Estimates only: a machine-learned model predicted what each named method would give, and no value below is a calculation or measurement. Some random noise has been added.

For the work of separation (relaxed separated slabs minus the joined interface, per unit area, with the impurity on its preferred side) of the Pd(111)-on-ZnWO4(010) (wolframite structure) interface carrying O at 8.8 atoms per nm² (remark: this method failed a lab check: a work of adhesion's change between two substrates), surrogate r2SCAN+rVV10 yields about 0.6 J/m².
Note on a layer of Ir(111) on a substrate of Pt-ended PtCoO2(0001) (delafossite structure) with 6.3e14 atoms/cm² of P sandwiched between them (remark: not checked against measurements): separation energy per unit area (after relaxation, impurity kept on the side that minimizes the energy) with surrogate r2SCAN is about 2.8 J/m2.
We report the surrogate r2SCAN+rVV10 work of adhesion (energy per area to part the interface into relaxed surfaces, leaving the impurity where the energy is lower) for ZnF2(110) (rutile structure) coated with Fe(110), with 8.5 atoms of O per square nanometre at the boundary (remark: this method failed a lab check: a work of adhesion's change between two substrates) as 1.0 J/m2.
For reference, the surrogate r2SCAN+rVV10 work of separation after relaxation for W(110) on SrO-ended cubic perovskite-type SrTiO3(001) with 1.2e15 atoms/cm² of N trapped beneath the film (remark: this method failed a lab check: a work of adhesion's change between two substrates) is 1.48 J/m2.
With exchange and correlation described by surrogate r2SCAN+rVV10, the film-substrate work of separation (including relaxation, with the impurity remaining on the surface where it is more stable) for Ir(111) deposited over 12.5 atoms/nm² of N on O-ended delafossite-type PtCoO2(0001) (remark: this method has passed no lab check, and failed one on pairs that react) is 0.4 J/m2.
System: the Sn(100)/W5Si3-type Mo5Si3(101) boundary decorated with 10.6 atoms of B per square nanometre (remark: this method has passed no lab check, and failed one on pairs that react); functional: surrogate r2SCAN+rVV10; separation energy per unit area (after relaxation, impurity kept on the side that minimizes the energy): 1.6 J/m².
